Estimated by a model fitted to DFT

4H-silicon carbide, Si-site Sc adjacent to interstitial N / ML-predicted HSE06 (remark: shallow levels aren't counted) / transition level ε(+1/+2) measured from the VBM: 0.12 eV
wurtzite AlN (space group P63mc), Sc on Al's site next to interstitial Cr / ML-HSE06 / binding energy for (Sc<sub>Al</sub>-Cr<sub>i</sub>)<sup>+2</sup> from Sc<sub>Al</sub><sup>0</sup> + Cr<sub>i</sub><sup>+2</sup> (positive means attraction): 0.28 eV
monoclinic hafnium dioxide, Hf-site Mg adjacent to interstitial Cr / ML-HSE06 / binding energy for (Mg<sub>Hf</sub>-Cr<sub>i</sub>)<sup>+2</sup> from Mg<sub>Hf</sub><sup>-2</sup> + Cr<sub>i</sub><sup>+4</sup> (positive means attraction): 3.3 eV
Si (silicon), interstitial K adjacent to interstitial Mn / surrogate HSE06 / binding energy for (K<sub>i</sub>-Mn<sub>i</sub>)<sup>+1</sup> from K<sub>i</sub><sup>+1</sup> + Mn<sub>i</sub><sup>0</sup> (positive means attraction): 0.29 eV
wurtzite GaN (space group P63mc), Mn on Ga's site next to P on Ga's site / ML-HSE06 / binding energy for neutral pair from neutral constituents (positive means attraction): 2.39 eV
ZnTe (zinc telluride), Zn-site In adjacent to interstitial H / ML-HSE06 (remark: shallow levels aren't counted) / transition level ε(0/+2) measured from the VBM: 0.68 eV
c-boron nitride, B-site Ti adjacent to interstitial B / ML-HSE06 / binding energy for Fermi energy at mid-gap (positive means attraction): 0.07 eV
rutile titania, Mo<sub>i</sub> migration, +3 charge state / ML-estimated r²SCAN / migration barrier: 1.84 eV
bixbyite yttrium(III) oxide, Co<sub>i</sub> migration, -1 charge state / ML-predicted r²SCAN / migration barrier: 1.18 eV
bixbyite indium sesquioxide, O-site N adjacent to interstitial Cl / ML-estimated HSE06 / binding energy for (N<sub>O</sub>-Cl<sub>i</sub>)<sup>+3</sup> from N<sub>O</sub><sup>+2</sup> + Cl<sub>i</sub><sup>+1</sup> (positive means attraction): -0.25 eV
MgO (space group Fm-3m), Al on Mg's site next to interstitial Mg / ML-estimated HSE06 / binding energy for (Al<sub>Mg</sub>-Mg<sub>i</sub>)<sup>+3</sup> from Al<sub>Mg</sub><sup>+1</sup> + Mg<sub>i</sub><sup>+2</sup> (positive means attraction): -0.74 eV
ZnSe (zinc(II) selenide), Zn-site In adjacent to interstitial Be / ML-predicted HSE06 / binding energy for Fermi energy at the valence band edge (positive means attraction): -0.83 eV
GaP (space group F-43m), Mn migration by the interstitial mechanism, zinc-blende, charge +2 / ML-predicted HSE06 / migration barrier: 0.9 eV
fluorite-type nickel disilicide, vacancy-mediated Sc diffusion on the Ni sublattice / estimated r²SCAN / migration barrier: 3.3 eV
sapphire (aluminium oxide), interstitial Be adjacent to interstitial F / estimated HSE06 / binding energy for (Be<sub>i</sub>-F<sub>i</sub>)<sup>+3</sup> from Be<sub>i</sub><sup>+2</sup> + F<sub>i</sub><sup>+1</sup> (positive means attraction): -0.32 eV
HfSiO<sub>4</sub> (hafnium orthosilicate) (space group I4<sub>1</sub>/amd, No. 141), Si-site C adjacent to interstitial Na / ML-predicted HSE06 (remark: shallow levels aren't counted) / transition level ε(-3/-1) measured from the VBM: 6.65 eV
2H-WS2 (space group P63/mmc), Br on S's site next to Mg on W's site / estimated HSE06 / binding energy for Fermi energy at the conduction band edge (positive means attraction): 1.78 eV
monoclinic zirconium oxide (space group P2<sub>1</sub>/c, No. 14), Zr-site Ga adjacent to an O antisite on the Zr site / ML-predicted HSE06 / binding energy for (Ga<sub>Zr</sub>-O<sub>Zr</sub>)<sup>-1</sup> from Ga<sub>Zr</sub><sup>-1</sup> + O<sub>Zr</sub><sup>0</sup> (positive means attraction): 0.55 eV
AlAs (aluminum arsenide), vacancy-mediated Ba diffusion on the Al sublattice, -4 charge state / estimated r²SCAN / migration barrier: 2.36 eV
Ge (germanium), Cd at a substitutional site adjacent to interstitial Fe / ML-predicted HSE06 / binding energy for (Cd<sub>Ge</sub>-Fe<sub>i</sub>)<sup>-1</sup> from Cd<sub>Ge</sub><sup>-2</sup> + Fe<sub>i</sub><sup>+1</sup> (positive means attraction): 0.78 eV
beta-silicon nitride, Si-site Lu adjacent to Si-site Nb / ML-predicted HSE06 (remark: shallow levels aren't counted) / transition level ε(0/+1) measured from the VBM: 0.39 eV
CuAu-I ordered InGaAs2 (space group P-4m2), interstitial H next to interstitial O, an ordered alloy / surrogate HSE06 / binding energy for Fermi energy at the conduction band edge (positive means attraction): 0.37 eV
sphalerite (zinc(II) sulfide), Zn-site Mg adjacent to Zn-site Na / estimated HSE06 / binding energy for (Mg<sub>Zn</sub>-Na<sub>Zn</sub>)<sup>-1</sup> from Mg<sub>Zn</sub><sup>0</sup> + Na<sub>Zn</sub><sup>-1</sup> (positive means attraction): 0.01 eV
rutile GeO2 (space group P42/mnm), C on Ge's site next to In on Ge's site / ML-HSE06 / binding energy for (C<sub>Ge</sub>-In<sub>Ge</sub>)<sup>+1</sup> from C<sub>Ge</sub><sup>+1</sup> + In<sub>Ge</sub><sup>0</sup> (positive means attraction): 0.98 eV
beta-Ga2O3 (space group C2/m), Sr on Ga's site next to Zr on Ga's site / surrogate HSE06 / binding energy for (Sr<sub>Ga</sub>-Zr<sub>Ga</sub>)<sup>+1</sup> from Sr<sub>Ga</sub><sup>0</sup> + Zr<sub>Ga</sub><sup>+1</sup> (positive means attraction): 0.22 eV
ZnO (zinc(II) oxide), Zn-site Ge adjacent to Zn-site Sr / ML-predicted HSE06 / binding energy for Fermi energy at mid-gap (positive means attraction): 0.14 eV
2H-molybdenum(IV) sulfide, S-site Si adjacent to interstitial O / ML-HSE06 (remark: shallow levels aren't counted) / transition level ε(-1/0) measured from the VBM: 1.03 eV
zinc-blende GaAs (space group F-43m), C on As's site next to Sc on Ga's site / surrogate HSE06 / binding energy for Fermi energy at the conduction band edge (positive means attraction): 0.19 eV
Si2N2O (space group Cmc21), As on O's site next to Hf on Si's site / ML-HSE06 (remark: shallow levels aren't counted) / transition level ε(+2/+3) measured down from the CBM: 5.98 eV
zinc-blende Si<sub>0.5</sub>Ge<sub>0.5</sub> (space group F-43m, No. 216), Ge-site Pd adjacent to Si-site Zn, ordered alloy phase / surrogate HSE06 (remark: shallow levels aren't counted) / transition level ε(-2/-1) measured from the VBM: 0.76 eV
ZrSiO<sub>4</sub> (zirconium orthosilicate) (space group I4<sub>1</sub>/amd, No. 141), Zr-site Li adjacent to interstitial Cl / ML-HSE06 / binding energy for (Li<sub>Zr</sub>-Cl<sub>i</sub>)<sup>+1</sup> from Li<sub>Zr</sub><sup>0</sup> + Cl<sub>i</sub><sup>+1</sup> (positive means attraction): 2.41 eV
diamond (carbon), Cl at a substitutional site adjacent to Ti at a substitutional site / surrogate HSE06 (remark: shallow levels aren't counted) / transition level ε(0/+1) measured from the VBM: 3.29 eV